Machine-learning estimates, not calculations

SiC [F-43m], Ca migration by the interstitial mechanism, 3C, charge +2 | ML-estimated r2SCAN | kinetic barrier to long-range diffusion 2.25 eV
WS2 [P63/mmc], Ta on interstitial sites [+2], bulk 2H | surrogate HSE06 | rate-limiting migration barrier 1.43 eV
tetragonal GeO2, P on the O site paired with a Cr atom at an interstitial site | surrogate HSE06 (remark: shallow levels aren't counted) | ε(+3/+2) − E_V 0.96 eV
silicon, Lu_Si substitutional defect immediately neighbouring the Pt_Si substitutional defect | estimated HSE06 (remark: shallow levels aren't counted) | 0/-1 level, VBM-referenced 0.83 eV
zinc-blende ZnSe, interstitially diffusing Hf [+3] | ML-r2SCAN | kinetic barrier to long-range diffusion 1.49 eV
HfZrO4 [Pc], single Lu atom replacing Hf immediately neighbouring Be at a site normally held by Zr, an ordered alloy | surrogate HSE06 | binding energy with pair and constituents neutral 1.37 eV
rhombohedral LaAlO3, As substituting for O adjacent to the Si_Al substitutional defect | estimated HSE06 | complex binding energy for total charge +8 -0.88 eV
cubic InP [F-43m], Re_In-Cu_i complex | estimated HSE06 | binding energy of the +1 complex 0.29 eV
α-Al2O3, Ba atom occupying an Al site next to F at an O site | surrogate HSE06 | charge-conserving binding energy for Ba_Al(+1) + F_O(+1) → Ba_Al–F_O(+2) 0.56 eV
α-quartz SiO2, Ag on Si's site next to interstitial Cu | ML-HSE06 | binding energy (positive if they attract) (Ag_Si(-2) + Cu_i(+1) → Ag_Si–Cu_i(-1)) 3.4 eV
zinc-blende CdTe, 1NN complex of a single Ni atom replacing Cd with the Te interstitial | ML-HSE06 | fixed-charge binding energy for Ni_Cd(0) + Te_i(+1) → Ni_Cd–Te_i(+1) 0.29 eV
SiGe, ordered as zinc blende (the real alloy is random), Al at a site normally held by Si and Ba occupying one Si site on neighbouring sites | ML-estimated HSE06 | neutral complex dissociation energy 0.41 eV
BeO [P63mc], I migration by the interstitial mechanism, wurtzite, charge +3 | ML-estimated HSE06 | rate-limiting migration barrier 2.79 eV
CuAu-I ordered InGaAs2, N at an interstitial site and Cl substituting for As side by side, an ordered alloy | estimated HSE06 | binding energy (positive if they attract) (Fermi level at the conduction band's bottom) 1.4 eV
hexagonal La2O3, C_O-Cl_O complex | ML-HSE06 | complex binding energy for total charge -3 0.18 eV
polar orthorhombic HfO2, nearest-neighbour pair of substitutional Fe on the Hf site and As at a site normally held by O | estimated HSE06 (remark: shallow levels aren't counted) | +4/+3 thermodynamic level below the CBM 4.48 eV
fluorite CaF2, single P atom replacing Ca directly beside interstitial F | ML-HSE06 | binding energy of the -2 complex 0.26 eV
GaP [F-43m], interstitially diffusing Sb in the -1 charge state, zinc-blende | surrogate HSE06 | diffusion barrier 0.82 eV
Pt, Lu(Pt) diffusing via V(Pt), fcc | ML-estimated r2SCAN | migration barrier 1.88 eV
InGaZnO4 [P2/m], one O atom in an interstitial position and one Se atom in place of a host O atom on neighbouring sites, an ordered alloy | ML-HSE06 | association energy for Se_O(+2) + O_i(0) → Se_O–O_i(+2) 0.89 eV
monoclinic ZrO2 [P21/c], nearest-neighbour configuration of interstitial C and one Ca atom in place of a host Zr atom | surrogate HSE06 | binding energy associated with Ca_Zr(-2) + C_i(-2) → Ca_Zr–C_i(-4) -0.54 eV
LiTaO3 [R3c], migration of interstitial As, rhombohedral, charge -1 | ML-estimated r2SCAN | migration barrier 0.71 eV
beta-Si3N4 [P63/m], O_N-P_N pair | estimated HSE06 | energy released by the reaction O_N(-3) + P_N(0) → O_N–P_N(-3) 0.87 eV
rock-salt MgO, Zn_Mg-Li_i pair | surrogate HSE06 (remark: shallow levels aren't counted) | ε(0/-1) referenced to the valence band edge 6.39 eV
AlAs [F-43m], +4 state of Nb in interstitial configuration, zinc-blende | ML-predicted r2SCAN | long-range migration barrier 2 eV
BN [F-43m], Ga-on-N substitution adjacent to a vacancy on the N sublattice | estimated HSE06 (remark: shallow levels aren't counted) | transition level above valence band (+2/+1) 1.12 eV
SnO [P4/nmm], S on interstitial sites in charge state 0, tetragonal | ML-estimated r2SCAN | rate-limiting migration barrier 0.71 eV
sinoite (Si2N2O), molybdenum replacing a silicon atom paired with a tantalum atom occupying a silicon site | ML-estimated HSE06 | binding energy (positive if they attract) (Fermi level at mid-gap) 0.47 eV
YF3 [Pnma], Cu migration by the interstitial mechanism, orthorhombic, charge +1 | ML-predicted r2SCAN | migration barrier 1.1 eV
wurtzite ZnO, Al_Zn-N_i pair | ML-estimated HSE06 | binding energy (attraction positive) for Al_Zn(+1) + N_i(-1) → Al_Zn–N_i(0) 1.05 eV
antiferrodistortive SrTiO3, complex of lithium substituting for strontium and strontium replacing an oxygen atom | ML-estimated HSE06 (remark: shallow levels aren't counted) | transition level above valence band (+1/-1) 2.87 eV
cuprite (Cu2O), Ag_Cu substitutional defect and Te substituting for O on neighbouring sites | surrogate HSE06 (remark: shallow levels aren't counted) | transition level above valence band (+2/+1) 0.28 eV